Compound  Space group  Functional  Largest harvesting figure [GPa]
half-Heusler BeLiN  -  ML-r²SCAN  2.47
Fe4NaN4  #152  ML-r²SCAN  1.69
CoZn4S5  #156  ML-r2SCAN and HSE06  0.35
TaAlO4  #30  ML-r²SCAN  18.18
LaGaBaSe4  #82  ML-r2SCAN+rVV10 and r2SCAN  1.88
Al2Cd3Te6  #146  ML-r2SCAN+rVV10 and r2SCAN  0.20
MnCoP2O7  #1  ML-r2SCAN+U and HSE06  13.58
W3Te2S12  #1  ML-r²SCAN  0.70
C3H3ZnMnO6  #198  ML-r2SCAN+U+rVV10 and HSE06  0.69
AlCdNa3Si2O8  #18  ML-r²SCAN  0.52
Y3AsS6  #36  ML-r2SCAN+rVV10 and r2SCAN  0.92
MgCu2GeO4  #121  ML-r2SCAN+rVV10 and r2SCAN  7.12